Machine-learning estimates, not calculations

compound; symmetry; case; functional; remark; result
beta-gallium oxide; C2/m; complex formed by Se substituting for O and Li substituting for Ga; estimated HSE; shallow levels aren't counted; transition level (4+/2+) below Ec 2.66 eV
beta-Si3N4; P63/m; As on N's site next to B on Si's site; ML-predicted HSE; -; Eb (positive means attraction) for Fermi level at the valence band maximum 2.89 eV